Na(PF6)F [Imma] | ML-r2SCAN meta-GGA | estimated bandgap volume deformation potential α_V -0.08 eV
SiO2(100) (rutile structure)–Pb(001) interface | ML-r2SCAN+rVV10 | equilibrium interface separation d_eq 3.29 angstrom
K2RbMn2Cl7 [I4/mmm] | ML-r2SCAN+U+rVV10 | DOS effective mass m*_DOS (holes) 9.7 mₑ
LaMgMnSi2 [I-4m2] | ML-r2SCAN meta-GGA | μ_0M_s 0.465 T
Bi2MgCrO6 [P-1] | ML-HSE06 hybrid DFT | birefringence δ 0.245
Sr6IrO2 [C2/m] | ML-r2SCAN+rVV10 | Debye temperature T_D 180 K
Al3RhO6 [P2_1/c] | ML-r2SCAN meta-GGA | modulus of elasticity 319 GPa
Cu2Sc3Te [Pm] | ML-r2SCAN meta-GGA | g(E_F) 0.653 per eV per atom